Properties predicted by machine learning for possibly hypothetical materials.

At the ML-r2SCAN level, the (001) face of NaIrSi2 (space group Cmcm) shows a mean of the two principal surface stresses (tension positive) of 0.3 N/m.
At the ML-r2SCAN level, the (0001) face of BiAlIrO6 (space group P-31c) shows a mean of the two principal surface stresses (tension positive) of -0.6 N/m.
According to ML-r2SCAN, the (112) surface of RbLiY2O4 (space group Cmcm) has a mean of the two principal surface stresses (tension positive) of 0.9 N/m.
According to ML-r2SCAN+rVV10, the (013) face of Ho3N (space group Immm) has a mean of the two principal surface stresses (tension positive) of 1.0 N/m.
At the ML-r2SCAN+U level, the (010) face of Ba5Ca15FeCo3S24 (space group P1) shows a mean of the two principal surface stresses (tension positive) of 0.4 N/m.
At the ML-r2SCAN+rVV10 level, the (11-1) face of Cs3SmAs2S8 (space group C2/c) shows a mean of the two principal surface stresses (tension positive) of 0.1 N/m.
At the ML-r2SCAN level, the (110) face of monoclinic Ni4B3 shows a mean of the two principal surface stresses (tension positive) of 3.1 N/m.
According to ML-r2SCAN, the (118) face of K2Pt4As2P (space group I-4m2) has a mean of the two principal surface stresses (tension positive) of 0.6 N/m.
According to ML-r2SCAN, the (11-1) surface of Sr2YNbO6 (space group P21/c) has a mean of the two principal surface stresses (tension positive) of 1.3 N/m.
According to ML-r2SCAN+U, the (110) face of FeSbO2F2 (space group C2/c) has a mean of the two principal surface stresses (tension positive) of 0.1 N/m.
At the ML-r2SCAN level, the (103) surface of Sr3In2O6 (space group I4/mmm) shows a mean of the two principal surface stresses (tension positive) of 0.4 N/m.
According to ML-r2SCAN, the (012) face of La4NiAg3 (space group Pmm2) has a mean of the two principal surface stresses (tension positive) of 0.7 N/m.